Neural-network predictions (not first-principles results).

We ran ML-r2SCAN on orthorhombic RaZn<sub>2</sub>O<sub>6</sub> (Pbcm, orthorhombic) and found that its hole effective mass m<sub>p</sub>* is 2.4 m_0.